Neural-network predictions (not calculations).

YGaO3 (space group C2/m), (100) surface by ML-r2SCAN → valence band maximum below the vacuum level 6.5 eV
KSr2Nb4VO15 (space group #4), (001) face by ML-r2SCAN → valence band maximum below the vacuum level 5.9 eV
strontium manganese plutonium oxide (Sr3Mn2PuO9) (space group #12), (100) face by ML-r2SCAN → valence band maximum below the vacuum level 4.6 eV
C2H8NNaO6P2 (space group P-1), (101) surface by ML-r2SCAN → valence band maximum below the vacuum level 6.7 eV
barium strontium gallium oxide (Ba24Sr11GaO36) (space group #6), (101) face by ML-PBEsol → valence band maximum below the vacuum level 2.0 eV
hafnium tin oxide (HfSn3O8) (space group #10), (201) face by ML-r2SCAN+rVV10 → valence band maximum below the vacuum level 7.6 eV
sodium tantalum selenide (NaTaSe2) (space group #142), (111) face by ML-r2SCAN+rVV10 → valence band maximum below the vacuum level 3.6 eV
Hg(NH2)Br (space group #51), (001) face by ML-LDA → valence band maximum below the vacuum level 6.3 eV
Ca15SnGe16O48 (space group #8), (021) face by ML-r2SCAN → valence band maximum below the vacuum level 5.1 eV
InAlN2 (space group P63/mmc), (10-10) surface by ML-r2SCAN → valence band maximum below the vacuum level 4.8 eV
cobalt aluminum phosphide (CoAl4P5) (space group #82), (120) face by ML-r2SCAN → valence band maximum below the vacuum level 5.5 eV
In2Cr3O12 (space group R-3), (0001) surface by ML-PBEsol → valence band maximum below the vacuum level 8.4 eV
BaGeTe2 (space group #10), (10-1) face by ML-r2SCAN+rVV10 → valence band maximum below the vacuum level 4.3 eV
SrZrO3 (space group R3c), (01-12) surface by ML-r2SCAN → valence band maximum below the vacuum level 4.9 eV
KAsTeO6 (space group #74), (011) face by ML-r2SCAN → valence band maximum below the vacuum level 5.1 eV
α-hafnium nitride bromide, (100) face by ML-r2SCAN → valence band maximum below the vacuum level 6.6 eV